# Neural-network predictions for materials that may not exist

formula & symmetry & functional & Δn(589 nm) \\
\hline
MgCrO4 & Cmcm & ML-r2SCAN+U shifted to the HSE06 gap & 0.06 \\